ML estimates.

We ran ML-r²SCAN on F in Ag at 550 K and found that its grain boundary segregation free energy is -0.6 eV.
When the Ni(N) alloy at 450 K is calculated with ML-r²SCAN, the grain boundary segregation free energy is -0.9 eV.
When the Al(O) alloy at 550 K is calculated with ML-r²SCAN, the grain boundary segregation free energy is -0.3 eV.
When Na in Al at 500 K is calculated with ML-r²SCAN, the grain boundary segregation free energy is -0.8 eV.
When Y in Pt at 750 K is calculated with ML-r²SCAN, the grain boundary segregation free energy is -0.7 eV.
When the Al(Tl) alloy at 900 K is calculated with ML-r²SCAN, the grain boundary segregation free energy is -0.7 eV.
We ran ML-r²SCAN on Hg in Pd at 650 K and found that its grain boundary segregation free energy is -0.2 eV.
When the Pt(W) alloy at 600 K is calculated with ML-r²SCAN, the grain boundary segregation free energy is 0.0 eV.
We ran ML-r²SCAN on the Au(Sn) alloy at 650 K and found that its grain boundary segregation free energy is -0.3 eV.
We ran ML-r²SCAN on hafnium in hexagonal close-packed cobalt at 900 K and found that its grain boundary segregation free energy is -0.7 eV.
When Mg in W at 800 K is calculated with ML-r²SCAN, the grain boundary segregation free energy is -0.7 eV.
We ran ML-r²SCAN on the Pd(Zn) alloy at 650 K and found that its grain boundary segregation free energy is -0.1 eV.